- rhombohedral Ge₂V₃S₆ (space group No. 148): ML-r2SCAN+rVV10 conduction-band effective mass 2.36 m_e
- tetragonal BaSnAs₂ (space group No. 122): ML-r2SCAN+rVV10 conduction-band effective mass 0.31 m_e